Estimated by a model fitted to DFT

Calculations on the nearest-neighbour pair of one S atom in place of a host O atom and Y occupying one Si site in α-quartz SiO2 with ML-estimated HSE06 (remark: shallow levels aren't counted) yield a transition level above valence band (+2/+1) of 1.41 eV.

With ML-HSE06, we obtain for N occupying one C site in the first coordination shell of one Cl atom in place of a host C atom in diamond a binding energy (positive if they attract) (Cl_C(0) + N_C(0) → Cl_C–N_C(0)) of 3.9 eV.

With surrogate r2SCAN, we obtain for the Ta_Si–V_Si complex carrying total charge +1 in silicon a rate-limiting migration barrier of 1.96 eV.

Calculations on a F atom at an interstitial site beside Re replacing a Si atom in orthorhombic Si2N2O with ML-HSE06 (remark: shallow levels aren't counted) yield an energy of the -2/-4 transition below the conduction band bottom of 0.28 eV.

With ML-estimated HSE06, we obtain for interstitial vanadium diffusion in 4H-carborundum (q=+2) a migration barrier of 2.97 eV.

With ML-predicted HSE06, we obtain for the Be_Zr-Ca_Zr complex in monoclinic ZrO2 a binding energy, neutral complex from neutral partners of 1.54 eV.

With ML-estimated HSE06, we obtain for the Y_Al-N_i pair in α-Al2O3 a binding energy for all-neutral constituents of 0.31 eV.

With ML-predicted HSE06, we obtain for the first-neighbour pair formed by the N interstitial and one Re atom in place of a host B atom in cubic BN a binding energy (positive if they attract) (Re_B(0) + N_i(-1) → Re_B–N_i(-1)) of 2.29 eV.

Calculations on Ca on Hf's site next to Ca on Hf's site in HfO2 (Pca21) with ML-predicted HSE06 yield an energy lowering upon pairing, Ca_Hf(0) + Ca_Hf(0) + h⁺ → Ca_Hf–Ca_Hf(+1) of 0.92 eV.

Calculations on a nearest-neighbor pair of Zn on the Hf site and C substituting for Hf in HfZrO4 (Pc) (an ordered alloy) with ML-HSE06 yield an energy lowering upon pairing, C_Hf(0) + Zn_Hf(-1) → C_Hf–Zn_Hf(-1) of 0.99 eV.

Calculations on a complex of germanium replacing a gallium atom and a W_Ga substitution in wurtzite GaN with surrogate HSE06 (remark: shallow levels aren't counted) yield a (+4/+3) level measured from the valence band maximum of 0.71 eV.

Calculations on a vacant Sn site beside Se at an O site in rutile SnO2 with estimated HSE06 (remark: shallow levels aren't counted) yield a thermodynamic +3/+2 level above the valence band of 1.05 eV.

Calculations on diffusing Ta interstitials in charge state 0 in GaP (F-43m) (zinc-blende) with surrogate r2SCAN yield a long-range migration barrier of 1.66 eV.

With ML-predicted HSE06, we obtain for substitutional La on the Ge site immediately neighbouring a single Zr atom replacing Ge in quartz-type GeO2 an association energy for La_Ge(+2) + Zr_Ge(0) → La_Ge–Zr_Ge(+2) of 0.55 eV.

Calculations on the As_N-Na_Al pair in wurtzite AlN with estimated HSE06 (remark: shallow levels aren't counted) yield a transition level above valence band (+4/+3) of 0.73 eV.

With ML-estimated HSE06, we obtain for Cd on In's site next to W on In's site in bixbyite In2O3 a binding energy, neutral complex from neutral partners of 3.24 eV.